Estimates for ideal, clean interfaces

Q: What does ML-r²SCAN+rVV10 give for AcH2(111)/fcc Co(110)?
A: The work of separation (WoS) is 2.55 J m⁻².

Task: estimate the ML-r²SCAN+rVV10 result for NbTe4(110)/K2SO4(001) (remark: this method failed a lab check: work of separation).
Answer: work of separation (WoS) 0.19 J m⁻²

Q: What does ML-r²SCAN+rVV10 give for Zr3Te(100)/SrRuO3(010)?
A: The work of separation (WoS) is 4.83 J m⁻².

Task: estimate the ML-r²SCAN+rVV10 result for cubic C(110)/Rh2S3(010).
Answer: work of separation (WoS) 2.88 J m⁻²

Task: estimate the ML-r²SCAN+rVV10 result for Pd2B(101)/LaYO3(110) (remark: this method failed a lab check: work of separation).
Answer: work of separation (WoS) 1.15 J m⁻²

Q: What does ML-r²SCAN+rVV10 give for YAg(110)/LiGa(110)?
A: The work of separation (WoS) is 1.84 J m⁻².

Task: estimate the ML-r²SCAN+rVV10 result for trigonal La2O3(01-11)/NaInSe2(01-12).
Answer: work of separation (WoS) 0.79 J m⁻²

Q: What does ML-r²SCAN+rVV10 give for HfH2(101)/ZrS(001)?
A: The work of separation (WoS) is 0.97 J m⁻².

Task: estimate the ML-r²SCAN+rVV10 result for AuSn(10-11)/HgPo(100).
Answer: work of separation (WoS) 1.11 J m⁻²

Q: What does ML-r²SCAN+rVV10 give for ZrMo2(111)/HfSe3(001) (remark: this method failed a lab check: work of separation)?
A: The work of separation (WoS) is 2.71 J m⁻².

Task: estimate the ML-r²SCAN+rVV10 result for Pm-3n Mo3Ga(110) on P4/mmm FePt(101).
Answer: work of separation (WoS) 4.17 J m⁻²

Task: estimate the ML-r²SCAN+rVV10 result for Nb5Si3(110)/tetragonal MoO2(100).
Answer: work of separation (WoS) 2.71 J m⁻²

Task: estimate the ML-r²SCAN+rVV10 result for Ta-ended tungsten carbide-type TaN(0001) covered by Tl(0001) (remark: this method has passed no lab check, and failed one on pairs that react).
Answer: interfacial cleavage energy 2.47 J m⁻²

Task: estimate the ML-r²SCAN+rVV10 result for Ir3Si4(100)/monoclinic MoO2(100).
Answer: work of separation (WoS) 2.13 J m⁻²

Task: estimate the ML-r²SCAN+rVV10 result for InVO4(011)/WS2(0001).
Answer: work of separation (WoS) 0.26 J m⁻²

Task: estimate the ML-r²SCAN+rVV10 result for Cmcm TiSi2(001) on Pm-3m NiAl(110).
Answer: work of separation (WoS) 2.69 J m⁻²

Q: What does ML-r²SCAN+rVV10 give for Pd7Se2(001)/ilmenite-type CaSnO3(10-14) (remark: this method failed a lab check: work of separation)?
A: The work of separation (WoS) is 1.03 J m⁻².

Task: estimate the ML-r²SCAN+rVV10 result for FeNi3(110)/SiTe2(0001).
Answer: work of separation (WoS) 2.4 J m⁻²

Task: estimate the ML-r²SCAN+rVV10 result for Y2C(0001)/Na(110).
Answer: work of separation (WoS) 0.96 J m⁻²

Q: What does ML-r²SCAN+rVV10 give for TbTe(100)/Ti(10-11)?
A: The work of separation (WoS) is 2.02 J m⁻².

Q: What does ML-r²SCAN+rVV10 give for ZrN(100)/CaF2(111) (remark: this method failed a lab check: work of separation)?
A: The work of separation (WoS) is 1.01 J m⁻².

Q: What does ML-r²SCAN+rVV10 give for SrHg(111)/SrMg2Sb2(0001) (remark: this method failed a lab check: work of separation)?
A: The work of separation (WoS) is 0.91 J m⁻².

Q: What does ML-r²SCAN+rVV10 give for C2/c LuNbO4(010) on P21/m Zn3Mo2O9(001)?
A: The work of separation (WoS) is 1.28 J m⁻².

Q: What does ML-r²SCAN+rVV10 give for I-42d AgGaS2(110) on R-3m CuInO2(01-12)?
A: The work of separation (WoS) is 0.71 J m⁻².

Q: What does ML-r²SCAN+rVV10 give for VSi2(0001) covered by RuAl(110) (remark: this method has passed no lab check, and failed one on pairs that react)?
A: The interfacial cleavage energy is 4.53 J m⁻².

Task: estimate the ML-r²SCAN+rVV10 result for Pm-3m HoHg(110) on P4/mbm Nb3Si2(100).
Answer: work of separation (WoS) 2.86 J m⁻²

Task: estimate the ML-r²SCAN+rVV10 result for LaCu2(0001)/CuAu3(111).
Answer: work of separation (WoS) 2.57 J m⁻²

Q: What does ML-r²SCAN+rVV10 give for FeRh(110)/ZrRu(110)?
A: The work of separation (WoS) is 3.96 J m⁻².

Task: estimate the ML-r²SCAN+rVV10 result for Mo2B(001)/MgAg(111).
Answer: work of separation (WoS) 2.72 J m⁻²

Task: estimate the ML-r²SCAN+rVV10 result for Fm-3m Ag(110) on I41/a BaWO4(101) (remark: this method failed a lab check: work of separation).
Answer: work of separation (WoS) 0.5 J m⁻²

Task: estimate the ML-r²SCAN+rVV10 result for KrF2(101)/SrSb2O6(10-11).
Answer: work of separation (WoS) 0.58 J m⁻²

Task: estimate the ML-r²SCAN+rVV10 result for Y2C3(110)/PrScO3(001) (remark: this method failed a lab check: work of separation).
Answer: work of separation (WoS) 1.76 J m⁻²